* Sc₈V₇WO₃₂ (P1), (21̄0) surface plane: ML-r2SCAN surface formation energy 0.7 J m⁻²
* InSeI (P21/c), (100) surface: ML-r2SCAN+rVV10 surface formation energy 0.1 J m⁻²